Estimated by a model fitted to DFT

## C2/m Pt3Si(10-1) on Pm-3m Pd3Sn(110)
ML-estimated r²SCAN+rVV10 results
separation work: 3.17 J/m^2

## InS(010) [Pnnm] with a MnSb(101̄1) [P6₃/mmc] overlayer
ML-estimated r²SCAN+rVV10 results
remark: this method failed a lab check: work of separation
separation work: 1.35 J/m^2

## Os(101̄1) [P6₃/mmc] with a Zr₂InN(0001) [P6₃/mmc] overlayer
ML-estimated r²SCAN+rVV10 results
separation work: 5.7 J/m^2

## Pb(111) in contact with spinel-type MgGa₂O₄(001)
ML-estimated r²SCAN+rVV10 results
remark: this method failed a lab check: a work of adhesion's change between two substrates
ideal work of separation (W_sep): 0.41 J/m^2

## I4/mmm VNi3(001) on Fm-3m NdS(100)
ML-estimated r²SCAN+rVV10 results
separation work: 2.48 J/m^2

## Ag(111) [Fm3̄m] with an AuSn(101̄0) [P6₃/mmc] overlayer
ML-estimated r²SCAN+rVV10 results
separation work: 1.52 J/m^2

## SrHg(100) [Pm3̄m] with a NiS(101̄1) [R3m] overlayer
ML-estimated r²SCAN+rVV10 results
separation work: 3.01 J/m^2

## CaBr₂(010) [Pnnm] with a Hf₂Si(001) [I4/mcm] overlayer
ML-estimated r²SCAN+rVV10 results
remark: this method failed a lab check: work of separation
separation work: 0.86 J/m^2

## In₄Te₃(010) [Pnnm] with a BeSe(110) [F4̄3m] overlayer
ML-estimated r²SCAN+rVV10 results
separation work: 0.18 J/m^2

## Li₂Te(111) [Fm3̄m] with a Nb₅N₆(0001) [P6₃/mcm] overlayer
ML-estimated r²SCAN+rVV10 results
remark: this method failed a lab check: work of separation
separation work: 1.74 J/m^2

## MgV₂O₆(101̄) [C2/m] with a Ge₂ON₂(010) [Cmc2₁] overlayer
ML-estimated r²SCAN+rVV10 results
separation work: 1.1 J/m^2

## Co₂FeAl(110) [Fm3̄m] with a ScAl₃(100) [Pm3̄m] overlayer
ML-estimated r²SCAN+rVV10 results
separation work: 3.57 J/m^2

## Xe(100) [Fm3̄m] with a RuSe₂(100) [Pa3̄] overlayer
ML-estimated r²SCAN+rVV10 results
separation work: 0.27 J/m^2

## Fm-3m Cu(110) on Im-3m Nb(100)
ML-estimated r²SCAN+rVV10 results
separation work: 3.81 J/m^2

## AlP(110) [F4̄3m] with a MoSi₂(110) [I4/mmm] overlayer
ML-estimated r²SCAN+rVV10 results
remark: this method failed a lab check: work of separation
separation work: 1.67 J/m^2

## YbIn(110) [Pm3̄m] with a Tc(0001) [P6₃/mmc] overlayer
ML-estimated r²SCAN+rVV10 results
separation work: 3.08 J/m^2

## LiGa(111) [Fd3̄m] with a Sc₂C(0001) [P3̄m1] overlayer
ML-estimated r²SCAN+rVV10 results
separation work: 1.61 J/m^2

## Hf(0001) [P6₃/mmc] with a ScB₂(101̄1) [P6/mmm] overlayer
ML-estimated r²SCAN+rVV10 results
separation work: 3.81 J/m^2

## Co₂MnSi(110) [Fm3̄m] with a CoGa(110) [Pm3̄m] overlayer
ML-estimated r²SCAN+rVV10 results
separation work: 4.3 J/m^2

## Th₃N₄(011̄5) [R3̄m] with a Fe(111) [Im3̄m] overlayer
ML-estimated r²SCAN+rVV10 results
remark: this method failed a lab check: work of separation
separation work: 2.49 J/m^2

## Fe(110) in contact with TiSi₂(001) (C49 type)
ML-estimated r²SCAN+rVV10 results
remark: this method has passed no lab check, and failed one on pairs that react
ideal work of separation (W_sep): 3.96 J/m^2

## CaCN₂(011̄2) [R3̄m] with a CrO₂(101) [P4₂/mnm] overlayer
ML-estimated r²SCAN+rVV10 results
remark: this method failed a lab check: work of separation
separation work: 1.13 J/m^2

## Ir(001) in contact with C40-type NbSi₂(112̄1)
ML-estimated r²SCAN+rVV10 results
remark: this method has passed no lab check, and failed one on pairs that react
ideal work of separation (W_sep): 5.3 J/m^2

## Co₂FeAl(111) [Fm3̄m] with a WN(101̄0) [P6̄m2] overlayer
ML-estimated r²SCAN+rVV10 results
separation work: 3.3 J/m^2

## NbAs(001) [I4₁md] with a PtSi(011) [Pnma] overlayer
ML-estimated r²SCAN+rVV10 results
separation work: 3.8 J/m^2

## Fm-3m Rb2Se(110) on Fm-3m CdF2(110)
ML-estimated r²SCAN+rVV10 results
separation work: 1.05 J/m^2

## 6H SiC(0001)B with a RuAs₂(001) [Pnnm] overlayer
ML-estimated r²SCAN+rVV10 results
separation work: 3.43 J/m^2

## BaAgP(101̄2) [P6₃/mmc] with a TiN(100) [Fm3̄m] overlayer
ML-estimated r²SCAN+rVV10 results
remark: this method failed a lab check: work of separation
separation work: 0.88 J/m^2

## CdCl₂(0001) [R3̄m] with a Fe(111) [Im3̄m] overlayer
ML-estimated r²SCAN+rVV10 results
remark: this method failed a lab check: work of separation
separation work: 0.57 J/m^2

## AuSn(0001) [P6₃/mmc] with a Ti₆O(0001) [P3̄1c] overlayer
ML-estimated r²SCAN+rVV10 results
separation work: 3.6 J/m^2

## R-3c Ga2O3(10-11) on Fm-3m CaO(100)
ML-estimated r²SCAN+rVV10 results
separation work: 1.2 J/m^2

## CoF₂(100) [P4₂/mnm] with a HgCdTe₂(001) [P4̄m2] [zincblende (100)] overlayer
ML-estimated r²SCAN+rVV10 results
separation work: 0.4 J/m^2